These calculated values have been blurred a little, so none is exact

approximate HSE run on 2H-MoS2 (P6_3/mmc, #194), molybdenum-site tungsten neighboring a vacant molybdenum site (remark: W_Mo–v_Mo(-3) may not be converged; v_Mo(-3) may not be converged) finished: binding energy (positive if they attract) (W_Mo(0) + v_Mo(-3) → W_Mo–v_Mo(-3)) = -0.27 eV
approximate HSE run on SiC (F-43m, #216), Mn(i) migration, 3C, 1+ charge state (remark: At the highest saddle the closed shell isn't the lowest electronic state; If the spin changes on the way, to 4 unpaired electrons, the barrier in r2SCAN could be as low as 2.45 eV; If the spin changes on the way, to 4 unpaired electrons, the barrier in HSE06 could be as low as 2.24 eV; If the spin changes on the way, to 2 unpaired electrons, the barrier in r2SCAN in the smaller cell could be as low as 3.25 eV) finished: migration barrier (in all three dimensions) = 3.56 eV
approximate HSE run on α-Al2O3 (R-3c, #167), oxygen-site nitrogen neighboring aluminum-site yttrium finished: transition level below conduction band (0/-1) = 4.46 eV
approximate HSE run on wurtzite ZnO (P6_3mc, #186), zinc-site indium neighboring zinc-site sodium (remark: a level of Na_Zn may be missing) finished: binding energy (positive if they attract) (In_Zn(+1) + Na_Zn(-1) → In_Zn–Na_Zn(0)) = 0.57 eV
approximate HSE run on alpha-quartz SiO2 (P3221), As on Si's site next to Ge on Si's site finished: binding energy (positive if they attract) (As_Si(-1) + Ge_Si(0) → As_Si–Ge_Si(-1)) = -0.13 eV
approximate r²SCAN run on indium oxide (In2O3) (Ia-3, #206), Hf(i) migration, bixbyite, 4+ charge state (remark: In r2SCAN a form with the displaced host atom further from the guest, or the host further rearranged, lies up to 0.9 eV below the lowest compact form) finished: migration barrier (in all three dimensions) = 1.47 eV
approximate HSE run on monoclinic ZrO2 (P2_1/c, #14), zirconium-site gallium neighboring oxygen-site nitrogen finished: binding energy (positive if they attract) (Fermi level at the conduction band's bottom) = 0.21 eV
approximate HSE run on GaAs (F-43m), W migration by the interstitial mechanism, zinc-blende, charge 0 (remark: At the highest saddle the closed shell isn't the lowest electronic state; If the spin changes on the way, to 2 unpaired electrons, the barrier in r2SCAN in the smaller cell could be as low as 1.54 eV) finished: migration barrier (in all three dimensions) = 2.21 eV
approximate HSE run on diamond cubic Si (Fd-3m, #227), substitutional germanium neighboring an oxygen interstitial finished: binding energy (positive if they attract) (Ge_Si(0) + O_i(0) → Ge_Si–O_i(0)) = -0.32 eV
approximate HSE run on rutile TiO2 (P42/mnm), vacancy of O next to a vacancy of Ti (remark: sensitive to the host's soft mode; the host may rearrange around v_O–v_Ti(+1)) finished: transition level above valence band (+1/-2) = 1.33 eV
approximate HSE run on bixbyite Sc2O3, scandium-site silicon neighboring a hydrogen interstitial finished: binding energy (positive if they attract) (Si_Sc(-1) + H_i(-1) → Si_Sc–H_i(-2)) = -1.11 eV
approximate HSE run on h-BN, nitrogen-site carbon neighboring a vacant boron site (remark: C_N–v_B(+2) can rearrange into a lower defect; C_N–v_B can rearrange into a lower defect; v_B can rearrange into a lower defect) finished: binding energy (positive if they attract) (Fermi level at the valence band's top) = 7.6 eV
approximate HSE run on monoclinic HfO2 (P2_1/c, #14), hafnium-site barium neighboring oxygen-site carbon (remark: Ba_Hf–C_O(-2) has rearranged away from the named sites; the host may rearrange around Ba_Hf–C_O(-2)) finished: transition level above valence band (-2/-4) = 5.11 eV
approximate HSE run on lanthanum oxide (La2O3) (P-3m1, #164), Au(i) migration, hexagonal, 1+ charge state finished: migration barrier (within the (0 0 1) plane) = 0.55 eV
approximate HSE run on diamond (C), substitutional sulfur neighboring a carbon vacancy finished: transition level above valence band (0/-1) = 3.97 eV
approximate HSE run on rutile GeO2, oxygen-site fluorine neighboring oxygen-site nitrogen (remark: F_O–N_O(+6) may not be converged; the host may rearrange around F_O–N_O(+6); N_O(+5) can rearrange into a lower defect; N_O(+5) may not be converged; the host may rearrange around N_O(+5)) finished: binding energy (positive if they attract) (Fermi level at the valence band's top) = -0.92 eV
approximate HSE run on SiGe (F-43m), Ga migration by the interstitial mechanism, ordered zinc-blende, charge +1 finished: migration barrier (in all three dimensions) = 1.31 eV
approximate HSE run on ZrSiO4 (I41/amd), La on Zr's site next to interstitial H finished: transition level below conduction band (0/-2) = 1.32 eV
approximate HSE run on magnesium oxide (MgO) (Fm-3m, #225), oxygen-site fluorine neighboring a vacant magnesium site finished: binding energy (positive if they attract) (between neutral defects) = 7.25 eV
approximate r²SCAN run on gallium oxide (Ga2O3) (C2/m, #12), Cr(i) migration, β-phase, 3+ charge state, unpaired electrons: 3 (remark: In r2SCAN a form with the displaced host atom further from the guest, or the host further rearranged, lies up to 0.3 eV below the lowest compact form; By the program's test, r2SCAN's top is a crossing of two electronic states, and not a smooth saddle) finished: migration barrier (along [0 0 1]) = 1.51 eV
approximate r²SCAN run on CaF2 (Fm-3m), P migration by the interstitial mechanism, fluorite-type, charge +5 (remark: 7 of the search's elastic bands or relaxations gave no result, which could hide a lower path; In r2SCAN a form with the displaced host atom further from the guest, or the host further rearranged, lies up to 0.1 eV below the lowest compact form; In r2SCAN the search met a form with two or more host atoms on other elements' sites, 2.6 eV under the path's top) finished: migration barrier (in all three dimensions) = 3.37 eV
approximate HSE run on ordered Hf0.5Zr0.5O2 (Pc, #7), H(i) migration, ordered ferroelectric, 1+ charge state finished: migration barrier (within the (0 1 0) plane) = 0.82 eV
approximate HSE run on HfSiO4 (I4_1/amd, #141), Co(i) migration, zircon-type, 1+ charge state, unpaired electrons: 2 (remark: By the program's test, r2SCAN's top is a crossing of two electronic states, and not a smooth saddle) finished: migration barrier (along [0 0 1]) = 0.51 eV
approximate HSE run on rhombohedral perovskite LaAlO3, oxygen-site nitrogen neighboring aluminum-site silicon finished: transition level above valence band (+4/+1) = 1.46 eV
approximate HSE run on 2H-AlN, nitrogen-site sulfur neighboring aluminum-site yttrium (remark: at or just beyond a band edge in HSE06) finished: transition level above valence band (0/-1) = 5.66 eV
approximate HSE run on cassiterite (SnO2), tin-site niobium neighboring a vacant oxygen site finished: binding energy (positive if they attract) (between neutral defects) = -0.32 eV
approximate HSE run on tetragonal SrTiO3 (I4/mcm), Al on Ti's site next to a vacancy of O (remark: sensitive to the host's soft mode; the perfect host can distort, which the reference lacks) finished: binding energy (positive if they attract) (Al_Ti(-1) + v_O(+2) → Al_Ti–v_O(+1)) = -0.12 eV
approximate HSE run on tungstenite (WS2) (P6_3/mmc, #194), sulfur-site oxygen neighboring sulfur-site oxygen finished: binding energy (positive if they attract) (Fermi level at the conduction band's bottom) = 0.59 eV
approximate HSE run on beta-Si3N4 (P63/m), Al on Si's site next to C on Si's site finished: binding energy (positive if they attract) (Al_Si(-1) + C_Si(-2) → Al_Si–C_Si(-3)) = -0.55 eV
approximate HSE run on zinc-blende InP (F-43m), Be on In's site next to Be on In's site (remark: the host may rearrange around Be_In–Be_In(0)) finished: binding energy (positive if they attract) (between neutral defects) = 0.65 eV
approximate HSE run on diamond-cubic Ge (Fd-3m), As on Ge's site next to In on Ge's site finished: binding energy (positive if they attract) (between neutral defects) = 1.08 eV
approximate r²SCAN run on Si2N2O (Cmc2_1, #36), Ge(i) migration, orthorhombic, neutral charge state finished: migration barrier (along [0 0 1]) = 0.97 eV